Machine-learning estimates, not calculations

Task: estimate the surrogate r²SCAN+rVV10 result for WSi2(101) [I4/mmm] on top of TaSi2(0001) [P6422].
Answer: work of separation 3.3 J/m²

Q: What does surrogate r²SCAN+rVV10 give for Pd2Si(0001) [P-62m] on top of PtSn2(110) [Fm-3m]?
A: The work of separation is 2.1 J/m².

Task: estimate the surrogate r²SCAN+rVV10 result for Fm-3m LaMg3(110) on Fm-3m Al(110).
Answer: work of separation 1.8 J/m²

Task: estimate the surrogate r²SCAN+rVV10 result for Fm-3m Mg2Si(110) on R-3 MnTiO3(0001).
Answer: work of separation 1.5 J/m²

Q: What does surrogate r²SCAN+rVV10 give for Mg2Si(111) [Fm-3m] on top of ZnGeO3(0001) [R-3]?
A: The work of separation is 1.5 J/m².

Task: estimate the surrogate r²SCAN+rVV10 result for Pm-3m NbRh3(111) on R-3c NdAlO3(10-11) (remark: this method failed a lab check: work of separation).
Answer: work of separation 1.6 J/m²

Task: estimate the surrogate r²SCAN+rVV10 result for CoGe(001) [C2/m] on top of Sr3V2O8(01-12) [R-3m] (remark: this method failed a lab check: work of separation).
Answer: work of separation 1.5 J/m²

Task: estimate the surrogate r²SCAN+rVV10 result for TaSe3(10-2) [P21/m] on top of Nb3Ge(110) [Pm-3n].
Answer: work of separation 2.4 J/m²

Q: What does surrogate r²SCAN+rVV10 give for NbN(10-10) [P-6m2] on top of Bi4Si3O12(110) [I-43d] (remark: this method failed a lab check: work of separation)?
A: The work of separation is 1.1 J/m².

Q: What does surrogate r²SCAN+rVV10 give for Sn(101) [I41/amd] on top of BaNbO3(111) [Pm-3m]?
A: The work of separation is 2.1 J/m².

Task: estimate the surrogate r²SCAN+rVV10 result for Pd4Se(001) [P-421c] on top of Mg2Ge(111) [Fm-3m] (remark: this method failed a lab check: work of separation).
Answer: work of separation 3 J/m²

Q: What does surrogate r²SCAN+rVV10 give for HfB2(0001) [P6/mmm] on top of PtS(110) [P42/mmc] (remark: this method failed a lab check: work of separation)?
A: The work of separation is 4.1 J/m².

Q: What does surrogate r²SCAN+rVV10 give for P4mm BaTiO3(100) on Fd-3m Si(111)?
A: The work of separation is 2 J/m².

Task: estimate the surrogate r²SCAN+rVV10 result for YNi2(111) [Fd-3m] on top of CoGa3(111) [P42/mnm].
Answer: work of separation 3.1 J/m²

Task: estimate the surrogate r²SCAN+rVV10 result for P-6m2 LiPd(10-10) on R-3m RbTmO2(10-14) (remark: this method failed a lab check: work of separation).
Answer: work of separation 1 J/m²

Q: What does surrogate r²SCAN+rVV10 give for TaSi2(10-10) [P6422] on top of K2Se(110) [Fm-3m] (remark: this method failed a lab check: work of separation)?
A: The work of separation is 1.1 J/m².

Task: estimate the surrogate r²SCAN+rVV10 result for MoP(10-10) [P-6m2] on top of TiAl(001) [P4/mmm].
Answer: work of separation 5 J/m²

Q: What does surrogate r²SCAN+rVV10 give for I4/mmm Na4OI2(001) on P-3m1 BaMg2Sb2(10-11)?
A: The work of separation is 0.3 J/m².

Q: What does surrogate r²SCAN+rVV10 give for CaCO3(10-11) [R-3c] on top of Pb3O4(110) [Pbam]?
A: The work of separation is 0.6 J/m².

Task: estimate the surrogate r²SCAN+rVV10 result for P212121 KAs(001) on Cmcm InBr(010).
Answer: work of separation 0.4 J/m²

Task: estimate the surrogate r²SCAN+rVV10 result for Nb3Au(100) [Pm-3n] on top of HfSi(210) [Pnma].
Answer: work of separation 3.9 J/m²

Q: What does surrogate r²SCAN+rVV10 give for TaN(100) [Fm-3m] on top of YCu5(0001) [P6/mmm]?
A: The work of separation is 2.2 J/m².

Task: estimate the surrogate r²SCAN+rVV10 result for Ta(110) [Im-3m] on top of BiPO4(10-10) [P3121] (remark: this method failed a lab check: work of separation).
Answer: work of separation 2 J/m²

Q: What does surrogate r²SCAN+rVV10 give for Fm-3m ScB12(111) on Fddd TiGe2(010)?
A: The work of separation is 3.4 J/m².

Q: What does surrogate r²SCAN+rVV10 give for CuI(110) [F-43m] on top of NdOCl(001) [P4/nmm]?
A: The work of separation is 0.2 J/m².

Task: estimate the surrogate r²SCAN+rVV10 result for CuAl2(101) [I4/mcm] on top of HfC(100) [Fm-3m].
Answer: work of separation 2.4 J/m²

Q: What does surrogate r²SCAN+rVV10 give for RbCaF3(100) [Pm-3m] on top of Ge(100) [Fd-3m]?
A: The work of separation is 0.4 J/m².

Task: estimate the surrogate r²SCAN+rVV10 result for cubic perovskite-structured SrMoO3(110) covered by Na(110) (remark: this method has passed no lab check, and failed one on pairs that react).
Answer: work of separation 0.8 J/m²

Q: What does surrogate r²SCAN+rVV10 give for Pm-3m Ti3InN(110) on C2/m Ga2O3(100) (remark: this method failed a lab check: work of separation)?
A: The work of separation is 2.6 J/m².

Task: estimate the surrogate r²SCAN+rVV10 result for CuZn(110) on Ta-ended Ta2N(0001) (ε-Fe2N structure) (remark: this method has passed no lab check, and failed one on pairs that react).
Answer: work of separation 4.2 J/m²

Q: What does surrogate r²SCAN+rVV10 give for MoC(10-11) [P-6m2] on top of Si3N4(10-10) [P31c] (remark: this method failed a lab check: work of separation)?
A: The work of separation is 2.7 J/m².

Q: What does surrogate r²SCAN+rVV10 give for YB12(100) [Fm-3m] on top of TiIr3(100) [Pm-3m]?
A: The work of separation is 5.9 J/m².